Output of a DFT surrogate for possibly hypothetical materials (not simulated directly):

O₈SrV₂Zr in C2/m
functional: ML-r2SCAN
effective hole mass: 2.69 m_e

Hf2Si on AlGaN2(10-10)
functional: ML-r2SCAN with HSE06 band edges
remark: this method failed a lab check
ΦBn: 1.35 eV

B₄Ta₃Zr(31-1) slab in C2/m
functional: ML-r2SCAN
vacuum work function: 4.25 eV

ordered Ba₀.₅Ca₀.₅Si₂(011) slab in Pnma
functional: an ML model of the study of adsorption in HSE06+D4 (starting from r2SCAN's structures)
HSE06+D4 adsorption energy of oxygen: -1.00 eV